## YInAl4Ge2 [R-3m], (Al_Ge + Ge_Al) defect complex, charge: 0
ML-DFT-r2SCAN results
formation energy of a pair of neighbouring anti-site defects: 1.0 eV

## BaCS10 [P-4], (C_S + S_C) defect complex, charge: 0
ML-r2SCAN+rVV10 results
formation energy of a pair of neighbouring anti-site defects: 3.0 eV

## Rh2Ir11 [I-43m], (Rh_Ir + Ir_Rh) defect complex, charge: 0
ML-DFT-r2SCAN results
formation energy of a pair of neighbouring anti-site defects: -0.1 eV

## Rb3CeLu2S6 [C2/m], (Ce_Lu + Lu_Ce) defect complex, charge: 0
ML-r2SCAN+rVV10 results
formation energy of a pair of neighbouring anti-site defects: 0.3 eV

## Sr3AlInO6 [Cm], (Sr_Al + Al_Sr) defect complex, charge: 0
ML-DFT-r2SCAN results
formation energy of a pair of neighbouring anti-site defects: 3.0 eV

## Y2ZrO5 [Pnma], (Zr_Y + Y_Zr) defect complex, charge: 0
ML-DFT-r2SCAN results
formation energy of a pair of neighbouring anti-site defects: 1.0 eV

## TiSe2 [P-3m1], (Ti_Se + Se_Ti) defect complex, charge: 0
ML-r2SCAN+rVV10 results
formation energy of a pair of neighbouring anti-site defects: 5.9 eV

## Hf2InH [P63/mmc], Hf and In on each other's sites, charge: 0
ML-DFT-r2SCAN results
formation energy of a pair of neighbouring anti-site defects: 2.8 eV

## MgHg2BeTe4 [I-42m], Hg and Mg on each other's sites, charge: 0
ML-r2SCAN+rVV10 results
formation energy of a pair of neighbouring anti-site defects: -0.1 eV

## Ti3Ru4Ag [Pmmm], (Ag_Ti + Ti_Ag) defect complex, charge: 0
ML-DFT-r2SCAN results
formation energy of a pair of neighbouring anti-site defects: 0.6 eV

## CdSiTe3 [P-31m], (Cd_Te + Te_Cd) defect complex, charge: 0
ML-r2SCAN+rVV10 results
formation energy of a pair of neighbouring anti-site defects: 2.2 eV

## ScHfAg6 [Pmm2], (Ag_Hf + Hf_Ag) defect complex, charge: 0
ML-DFT-r2SCAN results
formation energy of a pair of neighbouring anti-site defects: 0.7 eV